Rough figures, taken from calculations and perturbed at random

At the approximate r²SCAN level, Mo_i diffusion in 4H-carborundum (q = 0) (remark: The lowest form's or the saddle's largest moves, in the smaller cell and then in HSE06, add up to over 0.8 Å, so HSE06's value is less sure; If the spin changes on the way, to 2 unpaired electrons, the barrier in r2SCAN could be as low as 3.34 eV) shows a (0 0 1) in-plane migration barrier of 3.72 eV.
At the approximate HSE06 level, the Si_N–O_N complex in β-trisilicon tetranitride (P6_3/m, #176) (remark: some electrons of O_N–Si_N(-4) may be the host's own; O_N–Si_N(-4) may not be converged) shows a (-2/-4) CTL above the VBM of 5.56 eV.
According to approximate HSE06, the N_O–Ga_Hf complex in ordered Hf0.5Zr0.5O2 (Pc, #7) (ordered arrangement of the alloy atoms) (remark: Ga_Hf–N_O(+6) may not be converged; the host may rearrange around Ga_Hf(+1); the host may rearrange around N_O(+5); N_O(+5) may not be converged) has a binding energy for (Ga_Hf-N_O)⁺⁶ from Ga_Hf⁺¹ + N_O⁺⁵ (> 0 is attractive) of 2.18 eV.
At the approximate HSE06 level, the S_N–Be_Ga complex in wurtzite gallium mononitride (P6_3mc, #186) shows a binding energy for E_F at the VBM (> 0 is attractive) of 0.68 eV.
According to approximate HSE06, the C_i–Zn_Si complex in c-elemental silicon (remark: Zn_Si–C_i can rearrange into a lower defect) has a binding energy for (Zn_Si-C_i)⁻¹ from Zn_Si⁻¹ + C_i⁰ (> 0 is attractive) of 1.55 eV.
According to approximate HSE06, the Zr_Al–Ti_Al complex in wurtzite aluminium nitride (P6_3mc, #186) has a (-1/-2) CTL above the VBM of 5.31 eV.
According to approximate r²SCAN, Ta_i diffusion in rutile germanium(IV) oxide (q = +3) has a migration barrier height along [0 0 1] of 2.44 eV.
At the approximate HSE06 level, the V_O–Sn_Hf complex in monoclinic hafnium(IV) oxide shows a binding energy for neutral defects (> 0 is attractive) of 2.26 eV.